amorphous SiO2/HfO2 stack with an oxide layer whose cations are 75% germanium and 25% rubidium
functional: ML-r2SCAN meta-GGA
remark: a learned potential made the glass; this method failed a lab check; the HfO2 is largely crystalline
threshold shift: -0.700 V